TiCrAsO₆ (space group P4₂nm, No. 102)
functional: ML-r2SCAN+U and HSE06
ωLO,max: 830 1/cm

Mg₂GeS₄ (space group I4̄, No. 82)
functional: ML-r2SCAN and r2SCAN+rVV10
ωLO,max: 444 1/cm

Ba₄Te₃S (space group R3̄m, No. 166)
functional: ML-r2SCAN and r2SCAN+rVV10
ωLO,max: 202 1/cm

FrCr₅S₈ (space group C2/m, No. 12)
functional: ML-r²SCAN
ωLO,max: 389 1/cm

Sr₃GeSe₄ (space group Pmn2₁, No. 31)
functional: ML-r2SCAN and r2SCAN+rVV10
ωLO,max: 214 1/cm

Sr₂SnS₆ (space group P4₂/nmc, No. 137)
functional: ML-r2SCAN and r2SCAN+rVV10
ωLO,max: 444 1/cm

IrAs2 (space group P2/c)
functional: ML-r²SCAN
ωLO,max: 308 1/cm

RaRh₂(V₂O₇)₂ (space group P1̄, No. 2)
functional: ML-r²SCAN
ωLO,max: 979 1/cm

Sr₂TeMnO₆ (space group C2/m, No. 12)
functional: ML-r2SCAN+U and HSE06
ωLO,max: 737 1/cm

AgMo3O8 (space group P21/c)
functional: ML-r²SCAN
ωLO,max: 903 1/cm

HoSc₂Sb₃Te₆S₃ (space group P1̄, No. 2)
functional: ML-r2SCAN+rVV10 and r2SCAN
ωLO,max: 320 1/cm

Na₂HoErCl₈ (space group P1̄, No. 2)
functional: ML-r2SCAN+rVV10 and HSE06
ωLO,max: 308 1/cm

C₆H₁₅BrN₃LiO₃ (space group P31c, No. 159)
functional: ML-r2SCAN+rVV10 and r2SCAN
ωLO,max: 3464 1/cm

Ni₃FeSi₂O₈ (space group Pmc2₁, No. 26)
functional: ML-r2SCAN+U and HSE06
ωLO,max: 1058 1/cm

Cs₂Zn₃I₈ (space group Cm, No. 8)
functional: ML-r2SCAN+rVV10 and r2SCAN
ωLO,max: 209 1/cm

zinc silicon diarsenide (space group I4̄2d, No. 122)
functional: ML-r2SCAN+rVV10 and r2SCAN
ωLO,max: 416 1/cm

Ba₃CdTe₂S₃ (space group R3m, No. 160)
functional: ML-r2SCAN+rVV10 and r2SCAN
ωLO,max: 295 1/cm

Rb4MgBr6 (space group R-3c)
functional: ML-r2SCAN+rVV10 and HSE06
ωLO,max: 252 1/cm

HgGaF₅ (space group P1̄, No. 2)
functional: ML-r2SCAN+U and HSE06
ωLO,max: 635 1/cm

ZnSiSb2 (space group I-42d)
functional: ML-r2SCAN and r2SCAN+rVV10
ωLO,max: 346 1/cm

MgC₃N₃H₄Cl (space group P1̄, No. 2)
functional: ML-r2SCAN+rVV10 and r2SCAN
ωLO,max: 3502 1/cm

SrZnBaF₆ (space group P3̄1c, No. 163)
functional: ML-r2SCAN+U and HSE06
ωLO,max: 446 1/cm

Ba₃Mn₄Si₃O₁₂S (space group P4̄3n, No. 218)
functional: ML-r2SCAN+U and HSE06
ωLO,max: 996 1/cm

InScO₂Se (space group P4mm, No. 99)
functional: ML-r²SCAN
ωLO,max: 641 1/cm